Surrogate-model predictions (not simulated directly):

Calculations on Cs2Sn2S3 (100) (P213) with ML-r²SCAN+rVV10 yield an IP of 3.8 eV.